Estimated by a model fitted to DFT

ML-predicted HSE06 predicts that migration of the Zn_C–V_C pair in SiC in P6_3mc (4H, doubly positive) has a migration barrier of 4.52 eV.